* Ce(SO$_{3}$)F [P2$_{1}$/c]: ML-r²SCAN average longitudinal optical (LO) phonon energy 45.8 meV